Surrogate-model predictions

formula  functional  remark  work of separation (WoS) [J/m²]
film of Sr(111) on anti-anatase-type Mo2N(101)  ML-predicted r2SCAN+rVV10  this method has passed no lab check, and failed one on pairs that react  2.48